ML estimates for known or invented materials:

amorphous Ni68C23H9 (2.190 g/cc) | ML-r2SCAN+rVV10 (remark: a learned potential made the glass) | energy of formation: 0.3 eV per atom
amorphous Fe32B31Zr37 | ML-r2SCAN (remark: a learned potential made the glass) | energy of formation: -0.2 eV per atom
amorphous Co73Cr15Sc12 | ML-r2SCAN (remark: a learned potential made the glass) | energy of formation: 0.1 eV per atom
amorphous Ti44Te10Se46 | ML-r2SCAN+rVV10 (remark: a learned potential made the glass) | energy of formation: -0.9 eV per atom
amorphous Zr11Ge33Te15Se41 | ML-r2SCAN+rVV10 (remark: a learned potential made the glass) | energy of formation: -0.3 eV per atom
amorphous Al88B12 oxide | ML-r2SCAN+rVV10 (remark: a learned potential made the glass) | energy of formation: -3.1 eV per atom
amorphous Si0.66Al0.34O0.953N0.584 | ML-r2SCAN+rVV10 (remark: a learned potential made the glass) | energy of formation: -2.2 eV per atom
amorphous C76Al14Mg10 oxide | ML-r2SCAN+rVV10 (remark: a learned potential made the glass) | energy of formation: -2.4 eV per atom
amorphous Sn52Mg29Zn19 oxide | ML-r2SCAN+rVV10 (remark: a learned potential made the glass) | energy of formation: -2.0 eV per atom
amorphous (HfO2)0.66(SiO2)0.19(ZrO2)0.15 | ML-r2SCAN+rVV10 (remark: a learned potential made the glass) | energy of formation: -3.6 eV per atom
amorphous (B2O3)0.381(K2O)0.327(SiO2)0.23(Al2O3)0.062 | ML-r2SCAN+rVV10 (remark: a learned potential made the glass) | energy of formation: -2.6 eV per atom
amorphous (TeO2)0.505(HfO2)0.419(Bi2O3)0.075 | ML-r2SCAN+rVV10 (remark: a learned potential made the glass) | energy of formation: -2.2 eV per atom
amorphous Ta64Zn30Ba6 oxide | ML-r2SCAN+rVV10 (remark: a learned potential made the glass) | energy of formation: -2.8 eV per atom
amorphous Si85Fe15 oxide | ML-r2SCAN+rVV10 (remark: a learned potential made the glass) | energy of formation: -2.9 eV per atom
amorphous As10Bi10S76Se4 | ML-r2SCAN+rVV10 (remark: a learned potential made the glass) | energy of formation: 0.0 eV per atom
amorphous Zr oxynitride with 24% N | ML-r2SCAN+rVV10 (remark: a learned potential made the glass) | energy of formation: -3.1 eV per atom
amorphous Al57O19Ca16Si8 oxide | ML-r2SCAN+rVV10 (remark: a learned potential made the glass) | energy of formation: -3.2 eV per atom
amorphous Pd48Fe41Sc11 | ML-r2SCAN (remark: a learned potential made the glass) | energy of formation: -0.2 eV per atom
amorphous Sn60Cr34In6 oxide | ML-r2SCAN+rVV10 (remark: a learned potential made the glass) | energy of formation: -1.9 eV per atom
amorphous Si11C78H11 (at.%, 2.959 g/cc) | ML-r2SCAN+rVV10 (remark: a learned potential made the glass) | energy of formation: 0.5 eV per atom
amorphous Zr57Al29La14 oxide | ML-r2SCAN+rVV10 (remark: a learned potential made the glass) | energy of formation: -3.6 eV per atom
amorphous Sn63Pt37 oxide | ML-r2SCAN+rVV10 (remark: a learned potential made the glass) | energy of formation: -1.6 eV per atom
amorphous Ti45Co45Nb10 | ML-r2SCAN (remark: a learned potential made the glass) | energy of formation: -0.1 eV per atom
amorphous Ga5Te75S20 | ML-r2SCAN+rVV10 (remark: a learned potential made the glass) | energy of formation: 0.0 eV per atom
amorphous Zr97Te3 oxide | ML-r2SCAN+rVV10 (remark: a learned potential made the glass) | energy of formation: -3.6 eV per atom
amorphous Ti77Ta23 oxide | ML-r2SCAN+rVV10 (remark: a learned potential made the glass) | energy of formation: -3.2 eV per atom
amorphous P65Zr22W13 oxide | ML-r2SCAN+rVV10 (remark: a learned potential made the glass) | energy of formation: -2.6 eV per atom
amorphous (MgO)0.826(La2O3)0.071(CaO)0.087(B2O3)0.016 | ML-r2SCAN+rVV10 (remark: a learned potential made the glass) | energy of formation: -3.0 eV per atom
amorphous (Nb2O5)0.802(WO3)0.198 | ML-r2SCAN+rVV10 (remark: a learned potential made the glass) | energy of formation: -2.7 eV per atom
amorphous (SnO2)0.646(In2O3)0.146(Ga2O3)0.073(HfO2)0.134 | ML-r2SCAN+rVV10 (remark: a learned potential made the glass) | energy of formation: -2.0 eV per atom
amorphous Sb31S69 | ML-r2SCAN+rVV10 (remark: a learned potential made the glass) | energy of formation: -0.1 eV per atom
amorphous Fe61W19Nb20 | ML-r2SCAN (remark: a learned potential made the glass) | energy of formation: 0.2 eV per atom